Estimated by a model fitted to DFT

Crystal & Theory & Remark & Work of interfacial separation [J/m^2] \\
\hline
P6_3/mmc C (0001) with a P6_3/mmc NiSb (10-10) overlayer & estimated r²SCAN+rVV10 & - & 0.32 \\
Pnma GeSe (001) with a Fm-3m AcH2 (111) overlayer & estimated r²SCAN+rVV10 & this method failed a lab check: work of separation & 1.06 \\
P-3m1 MgBr2 (0001) with a R-3m Bi2Te2Se (0001) overlayer & estimated r²SCAN+rVV10 & - & 0.17 \\
P2/c ScTaO4 (010) with a R-3c RhF3 (01-12) overlayer & estimated r²SCAN+rVV10 & - & 1.64 \\